Predictions of a model fitted to DFT for real and hypothetical materials:

Q: What does ML-r2SCAN give for a dilute Ni impurity in fcc gallium?
A: The E_sol relative to the pure solute element is -0.3 eV.